Surrogate-model predictions

P4/mmm BaNb4O6(001) on Pm-3m UO3(100)
functional: ML-estimated r²SCAN+rVV10
remark: this method failed a lab check: work of separation
interface separation energy: 1.6 J m⁻²

Ir4Si5(001) on strontium oxide (100)
functional: ML-estimated r²SCAN+rVV10
remark: this method failed a lab check: work of separation
interface separation energy: 1.8 J m⁻²

thorium dioxide (111) on strontium oxide (100)
functional: ML-estimated r²SCAN+rVV10
interface separation energy: 0.4 J m⁻²

HfRu(110) on beryllium oxide (11-20)
functional: ML-estimated r²SCAN+rVV10
remark: this method failed a lab check: work of separation
interface separation energy: 1 J m⁻²

ZrRu(100) on iron platinum (101)
functional: ML-estimated r²SCAN+rVV10
interface separation energy: 4.4 J m⁻²

Pd(111) on YAlO3(001) (orthorhombic perovskite structure)
functional: ML-estimated r²SCAN+rVV10
remark: this method failed a lab check: a work of adhesion's change between two substrates
work of interfacial separation per unit area: 1.5 J m⁻²

Pnma SrCO3(101) on Fm-3m RbI(100)
functional: ML-estimated r²SCAN+rVV10
interface separation energy: 0.5 J m⁻²

dihafnium silicide (001) on TiIr3(110)
functional: ML-estimated r²SCAN+rVV10
interface separation energy: 5.7 J m⁻²

Hf5Te4(110) on zinc(0001)
functional: ML-estimated r²SCAN+rVV10
interface separation energy: 1 J m⁻²

ZrNi3(0001) on indium(101)
functional: ML-estimated r²SCAN+rVV10
interface separation energy: 2.6 J m⁻²

lithium(100) on Mn3Ga(001)
functional: ML-estimated r²SCAN+rVV10
interface separation energy: 2 J m⁻²

magnesium metavanadate (10-1) on calcium titanium silicate (100)
functional: ML-estimated r²SCAN+rVV10
interface separation energy: 1.2 J m⁻²

P42/mnm ZnF2(100) on Pm-3m KZnF3(100)
functional: ML-estimated r²SCAN+rVV10
interface separation energy: 0.6 J m⁻²

scandium monoselenide (100) on lithium iodide (110)
functional: ML-estimated r²SCAN+rVV10
remark: this method failed a lab check: work of separation
interface separation energy: 0.3 J m⁻²

P42/mnm TaO2(101) on P4mm BaTiO3(110)
functional: ML-estimated r²SCAN+rVV10
remark: this method failed a lab check: work of separation
interface separation energy: 1.7 J m⁻²

aluminum antimonide (100) on LiAlSi(100)
functional: ML-estimated r²SCAN+rVV10
interface separation energy: 2.2 J m⁻²

tungsten mononitride (0001) on silicon(111)
functional: ML-estimated r²SCAN+rVV10
remark: this method failed a lab check: work of separation
interface separation energy: 4 J m⁻²

gallium phosphide (100) on Sr4As2O(001)
functional: ML-estimated r²SCAN+rVV10
interface separation energy: 1.2 J m⁻²

Pm-3m KMgH3(100) on P4/nmm AgLaOS(001)
functional: ML-estimated r²SCAN+rVV10
interface separation energy: 1 J m⁻²

gold(111) on ruthenium dioxide (100)
functional: ML-estimated r²SCAN+rVV10
interface separation energy: 1 J m⁻²

tungsten disilicide (101) on thorium monoselenide (100)
functional: ML-estimated r²SCAN+rVV10
interface separation energy: 2.4 J m⁻²

scandium digermanide (010) on palladium disulfide (001)
functional: ML-estimated r²SCAN+rVV10
remark: this method failed a lab check: work of separation
interface separation energy: 1.4 J m⁻²

magnesium aluminate (110) on tin dioxide (110)
functional: ML-estimated r²SCAN+rVV10
interface separation energy: 1.3 J m⁻²

LaRh(010) on holmium(0001)
functional: ML-estimated r²SCAN+rVV10
interface separation energy: 2 J m⁻²

V2GaC(0001) on cubic hafnium oxide (110)
functional: ML-estimated r²SCAN+rVV10
remark: this method failed a lab check: work of separation
interface separation energy: 2.6 J m⁻²

V3Sb(111) on hafnium pentatelluride (010)
functional: ML-estimated r²SCAN+rVV10
interface separation energy: 1.9 J m⁻²

Pbam Ca2SnO4(111) on F-43m GaP(110)
functional: ML-estimated r²SCAN+rVV10
interface separation energy: 0.9 J m⁻²

silver(111) on trigonal germanium dioxide (01-11)
functional: ML-estimated r²SCAN+rVV10
remark: this method failed a lab check: work of separation
interface separation energy: 1.8 J m⁻²

Pm-3n Nb3Sn(110) on I-42d CuAlS2(110)
functional: ML-estimated r²SCAN+rVV10
remark: this method failed a lab check: work of separation
interface separation energy: 2.8 J m⁻²

Cu15Si4(110) on ScAlN2(010) [wurtzite (10-10)]
functional: ML-estimated r²SCAN+rVV10
remark: this method failed a lab check: work of separation
interface separation energy: 2.7 J m⁻²

P21/m MoTe2(001) on I41/amd TbVO4(100)
functional: ML-estimated r²SCAN+rVV10
remark: this method failed a lab check: work of separation
interface separation energy: 0.4 J m⁻²

I4/mmm TiAl3(101) on P42/mnm ZnF2(101)
functional: ML-estimated r²SCAN+rVV10
remark: this method failed a lab check: work of separation
interface separation energy: 1.9 J m⁻²